ML estimates for real and hypothetical materials (not first-principles results).

## Sn [I41/amd], dilute Zr impurity
ML-r²SCAN results
dissolution energy from the elemental solute: 0.24 eV